Y4RuNi2Zn (space group R-3m) / ML-r²SCAN (remark: probably metallic, and in good metals electrons carry most of the heat) / minimum lattice thermal conductivity 0.713 W/(m K)
NiAuF (space group No. 36) / ML-r²SCAN (remark: probably metallic, and in good metals electrons carry most of the heat) / minimum lattice thermal conductivity 0.649 W/(m K)
HfCdCo (space group No. 69) / ML-r²SCAN (remark: probably metallic, and in good metals electrons carry most of the heat) / minimum lattice thermal conductivity 0.682 W/(m K)
Ba$_{4}$Rh$_{3}$Pt$_{5}$ (space group No. 12) / ML-r²SCAN (remark: probably metallic, and in good metals electrons carry most of the heat) / minimum lattice thermal conductivity 0.499 W/(m K)